{"compound": "monoclinic CoZn2F6", "space_group": "C2/c, monoclinic", "method": "ML-r2SCAN+U", "E(VB) − E(VB−1) in the spin channel of the valence-band maximum [eV]": 0.009}
{"compound": "Cmcm CsCuO(100)/R-3m Sb2Te2Se(0001) heterointerface", "method": "ML-r2SCAN+rVV10 with HSE06 band edges", "conduction band step from Sb2Te2Se to CsCuO [eV]": 2.09}
{"compound": "GeB4S7", "space_group": "Pmn21", "method": "ML-r2SCAN shifted to the HSE06 gap", "long-wavelength refractive index": 2.64}
{"compound": "SnV4S8", "space_group": "Cm", "method": "ML-r²SCAN", "Curie–Weiss temperature [K]": 346}